These calculated values have been blurred a little, so none is exact

## baddeleyite (ZrO$_{2}$), complex of an interstitial H atom and a Zr monovacancy
approximate DFT-HSE06 results
remark: the host may rearrange around v_Zr–H_i(0); the host may rearrange around v_Zr(0); v_Zr can rearrange into a lower defect
E$_{b}$ for neutral defects (energy released on pairing): 4.63 eV

## HfZrO$_{4}$ (Pc), complex of interstitial O and a Ta substitutional on Hf, alloy in an ordered configuration
approximate DFT-HSE06 results
E$_{b}$ for $\mathrm{Ta_{Hf}}^{•}$ + $\mathrm{O_{i}}^{×}$ -> ($\mathrm{Ta_{Hf}}$-$\mathrm{O_{i}}$)$^{•}$ (energy released on pairing): 0.62 eV

## alpha-Al$_{2}$O$_{3}$ (R$\bar{3}$c), complex of a Si substitutional on Al and a C substitutional on O
approximate DFT-HSE06 results
E$_{b}$ for $\mathrm{C_{O}}$′ + $\mathrm{Si_{Al}}^{•}$ -> ($\mathrm{C_{O}}$-$\mathrm{Si_{Al}}$)$^{×}$ (energy released on pairing): 1.49 eV

## InGaZnO$_{4}$ (P2/m), complex of a N substitutional on O and a N substitutional on O, alloy in an ordered configuration
approximate DFT-HSE06 results
remark: N_O–N_O(+4) can rearrange into a lower defect; N_O–N_O(+4) may not be converged; N_O–N_O(+3) may not be converged
(4+/3+) transition level above the valence band: 1.38 eV

## BN (F-43m), Ru migration by the interstitial mechanism, zinc-blende, charge +1, unpaired electrons: 1
approximate DFT-HSE06 results
migration energy (E$_{m}$) for three-dimensional transport: 1.82 eV

## α-quartz SiO$_{2}$ (P3$_{2}$21), complex of a Sn substitutional on Si and an As substitutional on Si
approximate DFT-HSE06 results
remark: the host may rearrange around As_Si–Sn_Si(-1)
E$_{b}$ for $\mathrm{As_{Si}}$′ + $\mathrm{Sn_{Si}}^{×}$ -> ($\mathrm{As_{Si}}$-$\mathrm{Sn_{Si}}$)′ (energy released on pairing): 0.68 eV

## HfO$_{2}$ (P2$_{1}$/c), Hf-vacancy-assisted migration of Hf-site Ta, monoclinic, charge state -3
approximate DFT-r2SCAN results
migration barrier height along [0 0 1]: 3.58 eV

## 4H-SiC, complex of a C monovacancy and a F substitutional on C
approximate DFT-HSE06 results
(1+/0) donor level above the valence band: 1.92 eV